| Formula | Symmetry | Case | Method | Remark | Transition level ε(-1/0) measured from the VBM [eV] |
|---|---|---|---|---|---|
| Ba3PbUS6 (barium lead uranium sulfide) | R-3c, no. 167 | Al-on-Ba substitution | ML-DD-RSH-CAM | further charges may be stable | 2.17 |
| ZnSc2O4 spinel | - | Fe-on-Zn substitution | ML-r2SCAN with HSE06 band edges | further charges may be stable | 4.74 |